Estimates, from a fitted model

> what's the room-temperature ML-estimated volume per atom V₀ of FeGe6H4N6?
13.87 Å³
Parameter used for InH9N3F3 — ML-estimated bandgap: 8.3 eV
In GaSnAsSe the ML-estimated bandgap is 0.67 eV at room temperature.
The ML-estimated Youngs modulus of Zr2Ni2AlSb0.95Ge0.05 is generally given as 174 GPa.
BeGe4H2O4, ML-estimated highest phonon frequency: 1980 cm⁻¹ (RT)
Typical value at room temperature, ML-estimated enthalpy of formation from the elements of NiCo3I8: -0.26 eV/atom
If I recall correctly, BaZrSe3 has an ML-estimated hardness of 1.21 GPa.
Near room temperature, the ML-estimated bandgap of La0.8Sm0.2NbO4 is 4.43 eV.
# ML-estimated refractive index of ZnBrF: 1.8
Exercise 4. Use the fact that the ML-estimated highest phonon frequency of NaNd0.92Pr0.08S2 is 250 cm⁻¹.
Example 2.3. LaInS3 has an ML-estimated heat conductivity of 1.1 W m⁻¹ K⁻¹.
Product: Mg0.3LuSiRu0.7 (P-6m2)
ML-estimated a-axis length: 0.728 nm
props['Ru3S8Sn']['ML-estimated ε_0'] = '25.4'
# room-temperature ML-estimated fundamental gap for Mn2SO5
value = '5.38 eV'
Na2ZnPbS4 shows an ML-estimated band gap of around 2.02 eV.
Typical ML-estimated total thermal conductivity of YCd3As3: 2.6 W/(m K)